Surrogate-model predictions

A complex of one N atom in an interstitial position and a single Y atom replacing Ga at nearest-neighbour separation in wurtzite GaN was studied in ML-estimated HSE06, where its binding energy (positive if they attract) (Y_Ga(0) + N_i(+3) → Y_Ga–N_i(+3)) equals 0.23 eV.
The P_O-Ti_Hf complex in polar orthorhombic HfO2 was studied in ML-predicted HSE06, where its defect-pair binding energy for P_O(-1) + Ti_Hf(-1) → P_O–Ti_Hf(-2) equals 0.2 eV.
As on Si's site next to interstitial Ni in 4H-SiC [P63mc] was studied in surrogate HSE06, where its defect-pair binding energy for As_Si(+1) + Ni_i(+1) → As_Si–Ni_i(+2) equals -0.53 eV.